ZnGa12H12 in C2/m by ML-HSEsol -> predicted electronic band gap 1.83 eV